Surrogate-model predictions

Calculations on A15 Nb3Te (111) on face-centered cubic Ni (100) with ML-r²SCAN+rVV10 yield a work per unit area to separate the interface into two free surfaces of 3.81 J/m^2.
Calculations on hexagonal Ta2AlC (0001) on β′-NbRu (110) with ML-r²SCAN+rVV10 yield a work per unit area to separate the interface into two free surfaces of 5.7 J/m^2.
Calculations on P63/mmc Ta2GaC(0001) on Fm-3m Co2FeGa(111) with ML-r²SCAN+rVV10 yield a work per unit area to separate the interface into two free surfaces of 5.46 J/m^2.
With ML-r²SCAN+rVV10, we obtain for hexagonal Ta4AlC3 (0001) on hexagonal ZrB2 (10-11) a work per unit area to separate the interface into two free surfaces of 4.31 J/m^2.
With ML-r²SCAN+rVV10, we obtain for bcc Li (100) on rhombohedral LiPb (10-11) a work per unit area to separate the interface into two free surfaces of 1.72 J/m^2.
Calculations on Pm-3m BaSnO3(100) on F-43m HfPdSn(100) with ML-r²SCAN+rVV10 yield a work per unit area to separate the interface into two free surfaces of 2.25 J/m^2.
Calculations on Fm-3m Co2FeSi(100) on Pm-3m YAg(110) with ML-r²SCAN+rVV10 yield a work per unit area to separate the interface into two free surfaces of 3.33 J/m^2.
With ML-r²SCAN+rVV10, we obtain for Pm-3m MgPd(110) on Cmce KO(010) (remark: this method failed a lab check: work of separation) a work per unit area to separate the interface into two free surfaces of 0.61 J/m^2.
Calculations on α-Pt2Si (112) on half-Heusler LiZnP (110) with ML-r²SCAN+rVV10 (remark: this method failed a lab check: work of separation) yield a work per unit area to separate the interface into two free surfaces of 1.92 J/m^2.
With ML-r²SCAN+rVV10, we obtain for hexagonal Cr2AlC (0001) on orthorhombic Sr2Si (001) (remark: this method failed a lab check: work of separation) a work per unit area to separate the interface into two free surfaces of 2.3 J/m^2.
Calculations on AlB2-type YSi2 (11-20) on orthorhombic Ru5Si3 (010) with ML-r²SCAN+rVV10 yield a work per unit area to separate the interface into two free surfaces of 3.37 J/m^2.
With ML-r²SCAN+rVV10, we obtain for P6/mmm TaB2(0001) on F-43m CdTe(111)B (remark: this method failed a lab check: work of separation) a work per unit area to separate the interface into two free surfaces of 2.52 J/m^2.